Estimates for ideal, clean interfaces

Fm-3m Ag(110) on C2/m NiPS3(001) | ML-r2SCAN+rVV10 (remark: this method failed a lab check: work of separation) | interface separation energy 0.82 J m-2
Ag(111) on KBr(110) (rock salt structure) | ML-r2SCAN+rVV10 (remark: this method failed a lab check: a work of adhesion's change between two substrates) | work of interfacial separation per unit area 0.41 J m-2
Hf3Ge(100)/Pd7Se2(10-1) | ML-r2SCAN+rVV10 | interface separation energy 4.58 J m-2
Na(110)/NbSb2(001) | ML-r2SCAN+rVV10 | interface separation energy 1.47 J m-2
PrPt2(110)/TiAl(001) | ML-r2SCAN+rVV10 | interface separation energy 4.27 J m-2
BiSe2(100)/K2MgH4(001) | ML-r2SCAN+rVV10 | interface separation energy 0.35 J m-2
Pm-3m BaNbO3(100) on Pmn21 Te2SO7(010) | ML-r2SCAN+rVV10 (remark: this method failed a lab check: work of separation) | interface separation energy 0.98 J m-2
Rb2Se(110)/Pb2ZrTiO6(100) [perovskite (110)] | ML-r2SCAN+rVV10 | interface separation energy 0.94 J m-2
P6/mmm SrAg5(10-10) on Pm-3m TiRu(110) | ML-r2SCAN+rVV10 | interface separation energy 2.51 J m-2
CoS2(100)/Pd4Se(001) | ML-r2SCAN+rVV10 | interface separation energy 1.87 J m-2
Pm-3m NdCd(110) on Cmm2 V2MoO8(010) | ML-r2SCAN+rVV10 (remark: this method failed a lab check: work of separation) | interface separation energy 3.46 J m-2
BaBr2(001)/SnNb2O6(001) | ML-r2SCAN+rVV10 | interface separation energy 0.6 J m-2
Ti(0001)/TiAl-terminated Ti3AlC(111) | ML-r2SCAN+rVV10 (remark: this method has passed no lab check, and failed one on pairs that react) | work of interfacial separation per unit area 4.26 J m-2
TaN(10-10) [P-62m]/Sr3V2O8(01-12) | ML-r2SCAN+rVV10 (remark: this method failed a lab check: work of separation) | interface separation energy 1.81 J m-2
LaZn(110)/TaIr3(111) | ML-r2SCAN+rVV10 | interface separation energy 3.49 J m-2
4H SiC(0001)B/ScCl3(0001) | ML-r2SCAN+rVV10 | interface separation energy 0.33 J m-2